According to ML-r²SCAN, amorphous Zn92Si8 oxide (remark: a learned potential made the glass) has a static dielectric constant of 11.